Task: estimate the ML-RPBE result for the ScHf6N8(110) surface (Fm-3m).
Answer: adsorption energy of H by RPBE -0.83 eV

Q: What does ML-DFT (r2SCAN) give for melt-quenched amorphous silicon tantalum titanium oxide (Si0.85Ta0.1Ti0.05O2.05) (remark: a learned potential made the glass)?
A: The predicted gap with tail states is 4.16 eV.

Q: What does ML-r²SCAN+U give for BaMn2VO4(AsO4) (Ibca)?
A: The shear modulus is 37.6 GPa.

Task: estimate the ML-r²SCAN+rVV10 result for the CsBiO2(001) surface (P4/nmm).
Answer: ionization energy 3.24 eV

Task: estimate the ML-r²SCAN+rVV10 result for the single-layer antimonene/VN(100) interface.
Answer: unrelaxed work of separation 0.56 J/m²

Q: What does ML-r²SCAN+rVV10 give for cubic GaSb(110) on a cubic CsF(110) substrate, coincidence cell 3 (remark: this method failed a lab check)?
A: The work of separation is 0.43 J/m².

Q: What does ML-hybrid DFT (HSE06) give for Rh2SbF11 (Ibam)?
A: The predicted band gap is 2.69 eV.

Task: estimate the ML-r²SCAN+rVV10 with HSE06 band edges result for tetragonal AgTcO4(112) deposited on hexagonal BN(0001).
Answer: valence offset (film less substrate) -0.97 eV

Task: estimate the ML-r²SCAN+D4 result for KLi2YI6 (R3).
Answer: bulk modulus 14.0 GPa

Task: estimate the ML model of a dielectric-dependent hybrid with spin–orbit coupling result for the junction between β-Al1.5In0.25Ga0.25O3 and β-AlGa0.5In0.5O3, coherently strained to (010)-oriented β-Al0.75Ga1.25O3 (remark: this method failed a lab check).
Answer: hole barrier from the first layer into the second -0.19 eV

Q: What does ML-r²SCAN+rVV10 with HSE06 band edges give for t-ZrO2(001) deposited on cubic CdTe(110)?
A: The valence offset (film less substrate) is -3.19 eV.

Task: estimate the ML-r²SCAN+rVV10 result for a stack of two ZrTe monolayers (remark: this method failed a lab check).
Answer: work of separation 0.493 J/m²

Task: estimate the ML-HSEsol result for In2AlAsN3H3 (Cmc21).
Answer: electronic permittivity 5.24

Task: estimate the ML-r²SCAN+rVV10 result for Ag2TaNbTe5 (C2/m).
Answer: shear modulus 19.5 GPa

Q: What does an ML model of the study of a defect (r²SCAN+rVV10, against HSE06's band edges) give for a Ni interstitial in NiGeSe3 (C2/m) (remark: further charges may be stable)?
A: The defect's formation energy in mid-gap, under the growth that favours it is 1.08 eV.

Task: estimate the ML-DFT (r2SCAN) result for Zr18Al3In5Ga10 (P4/n).
Answer: plasma frequency 2.17 eV